Estimated by a model fitted to DFT

Task: estimate the ML-r²SCAN+rVV10 result for CsCl-type TmTl(110) grown on β-NaN$_3$(01$\bar{1}$2) (remark: this method failed a lab check: work of separation).
Answer: work of separation (WoS) 1.15 J/m²

Q: What does ML-r²SCAN+rVV10 give for Cmcm Pd3Te2(021) on Cmcm CrB(021)?
A: The work of separation (WoS) is 3.15 J/m².

Task: estimate the ML-r²SCAN+rVV10 result for fcc Pt(111) grown on antifluorite Li$_2$O(111) (remark: this method failed a lab check: work of separation).
Answer: work of separation (WoS) 0.9 J/m²

Task: estimate the ML-r²SCAN+rVV10 result for cubic AlP(111)A grown on hexagonal InGaO$_3$(10$\bar{1}$0).
Answer: work of separation (WoS) 1.48 J/m²

Q: What does ML-r²SCAN+rVV10 give for Pca21 HfO2(110) on Fm-3m BaTe(100)?
A: The work of separation (WoS) is 1.24 J/m².

Q: What does ML-r²SCAN+rVV10 give for cubic ScPt$_3$(110) grown on rhombohedral NaInSe$_2$(10$\bar{1}$4) (remark: this method failed a lab check: work of separation)?
A: The work of separation (WoS) is 1.85 J/m².

Task: estimate the ML-r²SCAN+rVV10 result for a Tl₂PtCl₆(100)/BAsO₄(100) stack.
Answer: work of separation (WoS) 0.2 J/m²

Task: estimate the ML-r²SCAN+rVV10 result for Cmcm Nb2B3(010) on Cmce Ga(111).
Answer: work of separation (WoS) 3.28 J/m²

Task: estimate the ML-r²SCAN+rVV10 result for bcc Cs(110) grown on cubic YH$_2$(111).
Answer: work of separation (WoS) 0.34 J/m²

Task: estimate the ML-r²SCAN+rVV10 result for cubic MgAg(100) grown on fcc Al(111).
Answer: work of separation (WoS) 2.02 J/m²

Task: estimate the ML-r²SCAN+rVV10 result for tetragonal Hf$_3$Ge$_2$(110) grown on hexagonal Tc(10$\bar{1}$1).
Answer: work of separation (WoS) 5.05 J/m²

Task: estimate the ML-r²SCAN+rVV10 result for tetragonal ScVO$_4$(110) grown on trirutile ZnSb$_2$O$_6$(100).
Answer: work of separation (WoS) 2.08 J/m²

Task: estimate the ML-r²SCAN+rVV10 result for orthorhombic PdGe(011) grown on TiO$_2$(100) (P4$_2$/mnm) (remark: this method failed a lab check: work of separation).
Answer: work of separation (WoS) 0.63 J/m²

Q: What does ML-r²SCAN+rVV10 give for Pnnm CuSe2(101) on R-3m CuFeO2(01-12) (remark: this method failed a lab check: work of separation)?
A: The work of separation (WoS) is 0.73 J/m².

Q: What does ML-r²SCAN+rVV10 give for monoclinic Nb$_2$Se(100) grown on rhombohedral Ni$_3$S$_2$(01$\bar{1}$2)?
A: The work of separation (WoS) is 2.09 J/m².

Task: estimate the ML-r²SCAN+rVV10 result for tetragonal CuAl$_2$(101) grown on bcc Li(110).
Answer: work of separation (WoS) 1.79 J/m²